Estimated by a model fitted to DFT

- NbBO4(110)/RbNdS2(10-14) junction: estimated r2SCAN+rVV10 work of separation 0.54 J m⁻²
- CoAl(110)/CaB2O4(001) junction: estimated r2SCAN+rVV10 (remark: this method failed a lab check: work of separation) work of separation 0.56 J m⁻²